Output of a DFT surrogate (not first-principles results).

According to ML-r2SCAN meta-GGA, orthorhombic V₄N₃ (Pbam) has a lead of parallel spins over the best other order of -17 meV per magnetic atom.
According to ML-r2SCAN meta-GGA, hexagonal Li₅Si₃ (P6₃/mcm) has a vibrational free energy (200 K) of 41 meV/atom.
According to ML-r2SCAN meta-GGA, tetragonal CaAg₂In (P4bm) has a Debye temperature of 188 K.
According to ML-r2SCAN meta-GGA, LiCaF3 (Pm-3m) has a total infrared intensity of 1400 km/mol.
At the ML-r2SCAN+rVV10 level, triclinic BaAg₂TiSe₃S (P1) shows a Poisson ratio of 0.33.
At the ML-r2SCAN+U level, rhombohedral GdTi₃Fe₂BiO₁₁ (R3) (temperature: 300 K) shows a median lifetime (heat carriers) of 7 ps.
At the ML-r2SCAN shifted to the HSE06 gap + SOC level, Cs3Ca2I2Br5 (P63) shows a birefringence at long wavelengths of 0.012.
According to ML-r2SCAN+rVV10, MnPdTe4 (C2/m) has a hydrostatic bulk modulus of 42 GPa.
At the ML-r2SCAN, against HSE06's band edges level, Si on N's site in Hf3O3N2 (Cmcm) shows a defect's deepest level, from the nearer band edge of 2.0 eV.
According to ML-r2SCAN meta-GGA, NdRh3N (Pm-3m) has a Young's modulus of 184 GPa.
According to ML-r2SCAN+rVV10, orthorhombic KHg₂(SeO₃)Cl₃ (Cmc2₁) has a distance to the next valence band of 0.00 eV.
According to ML-r2SCAN meta-GGA, orthorhombic LuCrO₃ (lutetium chromite) (Pnma) has a Curie Weiss temperature of -119 K.
At the ML-HSE06 hybrid DFT level, monoclinic BaTh(VO₄)₂ (C2/c) shows a birefringence of 0.06.
At the ML-r2SCAN meta-GGA level, monoclinic Cs₆Ba₃Zr₉Sc₄Sn₃O₃₆ (P2₁/c) (temperature: 300 K) shows a lattice thermal conductivity in 100 nm grains of 2.3 W/(m K).
At the ML-r2SCAN meta-GGA level, CdGa2S4 (I-4) (at 300 K) shows a heat capacity weighted anharmonic linewidth percent of frequency of 1.1.
At the ML-r2SCAN meta-GGA level, hexagonal Lu₃NiInS₇ (P6₃) (temperature: 300 K) shows a median speed (heat carriers) of 2.1 km/s.
At the ML-r2SCAN meta-GGA level, hexagonal Ti₆MoBi₂ (P6̄2m) shows a reflectance (550 nm) of 52 %.
At the ML-r2SCAN meta-GGA level, triclinic Ag₉O₂F₁₄ (P1) shows a r2SCAN gap without the coupling of 0.4 eV.
According to ML-r2SCAN meta-GGA, tetragonal ScZr₂Ag₂ (P4/mbm) has a least unscreened plasma energy over polarisations of 2.0 eV.
At the ML-r2SCAN+U shifted to the HSE06 gap level, orthorhombic TeAl₂WO₈ (Cmmm) shows an onset of direct absorption at 10 per μm of 3.4 eV.
According to ML-rev-vdW-DF2, tetragonal Ti₂SbPH₂ (P4/nmm) has a density of 5.3 g/cm³.
At the ML-r2SCAN+rVV10 level, monoclinic AgSbTe₃ (P2₁/m) shows a resistivity times mean free path of 39 ×10⁻¹⁶ Ω m².
At the ML-vdW-DF-cx level, BaZn (P63/mmc) shows a net moment of 0.00 μB/atom.
At the ML-r2SCAN meta-GGA level, rhombohedral Ag₂FeZr₃S₈ (R3̄m) shows a Curie Weiss temperature of -48 K.